Estimated by a model fitted to DFT

TaO2 (110) (P4_2/mnm) with a FeNi (101) (P4/mmm) overlayer by ML-r2SCAN+rVV10 => work of separation 1.99 J m⁻²
Cmcm Zr3AlN(001) on Pnma NiSi(111) by ML-r2SCAN+rVV10 => work of separation 4.49 J m⁻²
Rb2Se (110) (Fm-3m) with a Hf5Ge3 (10-10) (P6_3/mcm) overlayer by ML-r2SCAN+rVV10 (remark: this method failed a lab check: work of separation) => work of separation 1.03 J m⁻²
Ta (111) (Im-3m) with a HfRu (111) (Pm-3m) overlayer by ML-r2SCAN+rVV10 => work of separation 6.81 J m⁻²
LuS (100) (Fm-3m) with a TiC (100) (Fm-3m) overlayer by ML-r2SCAN+rVV10 => work of separation 1.63 J m⁻²
KCuO2 (110) (Cmcm) with a Ti3B4 (001) (Immm) overlayer by ML-r2SCAN+rVV10 (remark: this method failed a lab check: work of separation) => work of separation 5.12 J m⁻²
Ca (001)–WSi2 (101) interface by ML-r2SCAN+rVV10 (remark: this method has passed no lab check, and failed one on pairs that react) => work of separation 2.32 J m⁻²
I41md NbAs(001) on I4/mmm WSi2(001) by ML-r2SCAN+rVV10 => work of separation 4.49 J m⁻²
P-3m1 HfTe2(0001) on F-43m GaAs(111)A by ML-r2SCAN+rVV10 (remark: this method failed a lab check: work of separation) => work of separation 0.49 J m⁻²
Pm-3m Pd3Sn(100) on P4mm PbTiO3(100) by ML-r2SCAN+rVV10 (remark: this method failed a lab check: work of separation) => work of separation 1.78 J m⁻²
P-6m2 TaN(10-10) on Fm-3m PbSe(111) by ML-r2SCAN+rVV10 (remark: this method failed a lab check: work of separation) => work of separation 0.6 J m⁻²
ZrPtGe (100) (Pnma) with a Ni (111) (Fm-3m) overlayer by ML-r2SCAN+rVV10 => work of separation 4.06 J m⁻²
Pt (100) (Fm-3m) with a LaRh2 (100) (Fd-3m) overlayer by ML-r2SCAN+rVV10 => work of separation 4.38 J m⁻²
MgSe2 (110) (Pa-3) with a BAs (110) (F-43m) overlayer by ML-r2SCAN+rVV10 => work of separation 0.77 J m⁻²
Pn-3m SiC2N4(100) on Fm-3m BaS(100) by ML-r2SCAN+rVV10 => work of separation 0.75 J m⁻²
Fd-3m LaRu2(111) on R-3c GaF3(0001) by ML-r2SCAN+rVV10 (remark: this method failed a lab check: work of separation) => work of separation 3.23 J m⁻²
Fe (110)–YF3 (001) interface by ML-r2SCAN+rVV10 (remark: this method failed a lab check: a work of adhesion's change between two substrates) => work of separation 0.92 J m⁻²
GaAs (100) (F-43m) with a LaMg (100) (Pm-3m) overlayer by ML-r2SCAN+rVV10 (remark: this method failed a lab check: work of separation) => work of separation 3.34 J m⁻²
Ba3W2O9 (01-12) (R-3c) with a ScAlO3 (100) (Pnma) overlayer by ML-r2SCAN+rVV10 => work of separation 0.93 J m⁻²
Ga(010) on TiSi2(001) (C49 structure) by ML-r2SCAN+rVV10 (remark: this method has passed no lab check, and failed one on pairs that react) => work of separation 1.93 J m⁻²
ZrS3 (001) (P2_1/m) with a ZnGa2S4 (100) (I-4) overlayer by ML-r2SCAN+rVV10 => work of separation 0.16 J m⁻²
CdF2 (110) (Fm-3m) with a NiB (010) (Cmcm) overlayer by ML-r2SCAN+rVV10 (remark: this method failed a lab check: work of separation) => work of separation 0.9 J m⁻²
Ni3Ge (111) (Pm-3m) with a BaAg5 (0001) (P6/mmm) overlayer by ML-r2SCAN+rVV10 => work of separation 2.37 J m⁻²
Pd3S (111) (Cmcm) with a C (0001) (P6_3/mmc) overlayer by ML-r2SCAN+rVV10 => work of separation 0.67 J m⁻²
CuRhO2 (01-12) (R-3m) with a PtSn (10-10) (P6_3/mmc) overlayer by ML-r2SCAN+rVV10 (remark: this method failed a lab check: work of separation) => work of separation 1.47 J m⁻²
AgGaTe2 (110) (I-42d) with an Au (111) (Fm-3m) overlayer by ML-r2SCAN+rVV10 (remark: this method failed a lab check: work of separation) => work of separation 1.01 J m⁻²
Ag (110) (Fm-3m) with a TaN (100) (Fm-3m) overlayer by ML-r2SCAN+rVV10 => work of separation 1.6 J m⁻²
Pbam Y4C5(110) on P-3m1 HfSe2(0001) by ML-r2SCAN+rVV10 (remark: this method failed a lab check: work of separation) => work of separation 1.05 J m⁻²
ThTe (111) (Pm-3m) with a Fe (110) (Im-3m) overlayer by ML-r2SCAN+rVV10 => work of separation 2.72 J m⁻²
LaScO3 (100) (Pnma) with a Pb2ZrTiO6 (100) (I4mm) [perovskite (110)] overlayer by ML-r2SCAN+rVV10 => work of separation 2.79 J m⁻²
P42/mnm CrO2(100) on Imm2 Cu2GeTe3(010) by ML-r2SCAN+rVV10 => work of separation 0.85 J m⁻²
Cu2ZnGeSe4 (001) (I-42m) with a ZrPtGe (100) (Pnma) overlayer by ML-r2SCAN+rVV10 (remark: this method failed a lab check: work of separation) => work of separation 2.67 J m⁻²